Read every value below as a machine-learned estimate of what the stated method would give, not as a calculation or measurement. Some random noise has been added.

For a vacant site bordered by two Al in substitutional positions in silicon with interstitial vanadium attached, estimated HSE06 gives the sequential binding energy (energy with which the preformed neutral cluster holds one further neutral interstitial) as 2.42 eV.
In this work, the interstitial trapping energy (energy before capture minus energy after, neutral charge states throughout) for silicon containing a single Co interstitial attached to a monovacancy with four Al substituted in its first shell at the estimated HSE06 level is 2.1 eV.
In this work, the pairing energy (isolated neutral defects minus neutral pair, positive if bound) for a complex of a single Cu interstitial and the Al interstitial at nearest-neighbour separation in Si at the estimated HSE06 level is 0.8 eV.
When the 1NN complex of interstitial Cu with a single S atom replacing Si in Si is treated with estimated HSE06, the binding energy (energy released when two neutral defects form a neutral pair) is about 0.1 eV.
Based on estimated HSE06, the binding energy (neutral pair relative to its separate neutral parts, positive if bound) for a single Al interstitial and an interstitial vanadium atom side by side in Ge is estimated at 1.65 eV.
Question: For substitutional Be on the Si site with substitutional Zn as its nearest neighbour in silicon, what is the pair stabilization energy (energy saved by combining two neutral defects into a neutral complex) in estimated HSE06? Answer: 1.00 eV.
We report the estimated HSE06 pairing energy (isolated neutral defects minus neutral pair, positive if bound) for one Sc atom in place of a host Ge atom and a vacancy left by a missing Si atom in adjacent positions in the SiGe lattice as about 3.05 eV.
Estimated pair binding energy (neutral charge states, negative if unbound) for an extra Hf atom between lattice sites in the first coordination shell of one Ag atom in an interstitial position in SiGe (F-43m) (estimated HSE06): 1.0 eV.
The estimated HSE06 data give the pair binding energy (energy of the isolated neutral defects minus that of the neutral pair) for a single Pd interstitial as a nearest neighbour of an extra Ru atom between lattice sites in Si as 1.20 eV.
For an extra Mo atom between lattice sites added to the dopant-decorated vacancy S4V in silicon, the neutral-interstitial binding energy at the estimated HSE06 level of theory is 0.3 eV.
With exchange and correlation described by estimated HSE06, the neutral-pair binding energy for a substitutional Bi atom immediately neighbouring Al at a site normally held by Ge in germanium is 1.3 eV.
Estimated HSE06 predicts the pair stabilization energy (energy saved by combining two neutral defects into a neutral complex) for the Br_Ge substitutional defect in the first coordination shell of the Cd_Ge substitutional defect in SiGe to be 1.4 eV.
The estimated HSE06 result for the neutral complex binding energy of a single Mg atom replacing Si in the first coordination shell of Cd on the Si sublattice in SiGe, ordered as zinc blende (the real alloy is random) is 0.4 eV.
The estimated HSE06 interstitial trapping energy for interstitial Pt attached to a monovacancy with three S substituted in its first shell in Ge (Fd-3m) (remark: all defects neutral) is about 1.9 eV.
Estimated HSE06 predicts the stepwise interstitial binding energy for an interstitial W atom bound to a cluster of three Sb substituted next to a vacancy in silicon (remark: all defects neutral) to be about 1.8 eV.
With the estimated HSE06 functional, the sequential binding energy (energy with which the preformed neutral cluster holds one further neutral interstitial) for a vacancy with two Sn on neighbouring lattice sites in Si after capturing interstitial Zr works out to 2.35 eV.
For the pairing energy (isolated neutral defects minus neutral pair, positive if bound) of a defect pair in SiGe, ordered as zinc blende (the real alloy is random) with Mn on the Si sublattice next to one Cd atom in place of a host Si atom, estimated HSE06 yields 0.7 eV.
